Machine-learning estimates, not calculations

Within ML-estimated HSE06, a complex of lithium in place of one silicon atom and an extra, interstitial fluorine atom in α-quartz SiO2 (remark: shallow levels aren't counted) is found to have a +1/0 level below the conduction band minimum of 6.68 eV.
Se substituting for O and the O vacancy on neighbouring sites in monoclinic HfO2 (P21/c) was studied in ML-HSE06 (remark: shallow levels aren't counted), where its +8/+6 level below the conduction band minimum equals 5.36 eV.
Within surrogate HSE06, a complex of cadmium replacing an aluminum atom and tungsten in place of one lanthanum atom in rhombohedral LaAlO3 (remark: shallow levels aren't counted) is found to have a ε(+2/+1) measured down from the conduction band edge of 2.69 eV.
The Ga_Y-F_i complex in bixbyite Y2O3 was studied in ML-estimated HSE06 (remark: shallow levels aren't counted), where its transition level below conduction band (0/-1) equals 4.2 eV.
Sn on Al's site next to Sr on Al's site in corundum (Al2O3) was studied in ML-HSE06 (remark: shallow levels aren't counted), where its transition level below conduction band (0/-2) equals 1.93 eV.
A complex of Zn on the Ga site and an extra, interstitial Fe atom in beta-Ga2O3 was studied in estimated HSE06 (remark: shallow levels aren't counted), where its transition level below conduction band (+1/0) equals 1.56 eV.
Al on Ga's site next to interstitial H in zinc-blende GaSb was studied in ML-estimated HSE06 (remark: shallow levels aren't counted), where its +1/-1 level below the conduction band minimum equals 0.32 eV.
As on Ga's site next to In on Ga's site in wurtzite GaN (P63mc) was studied in ML-estimated HSE06 (remark: shallow levels aren't counted), where its transition level below conduction band (+2/0) equals 0.71 eV.